Surrogate-model predictions

| Formula | Theory | Remark | Interface separation energy [J m-2] |
|---|---|---|---|
| sodium chloride (110)/gallium arsenide (100) junction | ML-estimated r2SCAN+rVV10 | - | 0.5 |
| titanium diantimonide (101)/iridium(111) junction | ML-estimated r2SCAN+rVV10 | - | 3.35 |
| Zr₃AlN(001)/barium calcium tungstate (112) junction | ML-estimated r2SCAN+rVV10 | this method failed a lab check: work of separation | 1.96 |
| nickel monoaluminide (110)/Zr₅Si₃(101̄0) junction | ML-estimated r2SCAN+rVV10 | - | 3.5 |
| Ir₃Si(101)/nickel nitride (0001) junction | ML-estimated r2SCAN+rVV10 | - | 4.98 |
| Pm-3n Nb3Au(100) on I4/mmm Ca4Bi2O(001) | ML-estimated r2SCAN+rVV10 | this method failed a lab check: work of separation | 1.39 |
| Nb₂Se₉(001)/calcium zirconate (010) junction | ML-estimated r2SCAN+rVV10 | - | 0.61 |
| I41/amd Sn(101) on Pm-3m LuPd(110) | ML-estimated r2SCAN+rVV10 | - | 2.1 |
| arsenic(0001)/CaPtO₃(010) junction | ML-estimated r2SCAN+rVV10 | this method failed a lab check: work of separation | 0.9 |
| palladium(100)/Zr₃O(0001) junction | ML-estimated r2SCAN+rVV10 | - | 5.56 |
| tantalum dioxide (100)/YMg(110) junction | ML-estimated r2SCAN+rVV10 | - | 1.76 |
| PdHg(101)/tantalum disilicide (101̄1) junction | ML-estimated r2SCAN+rVV10 | - | 2.52 |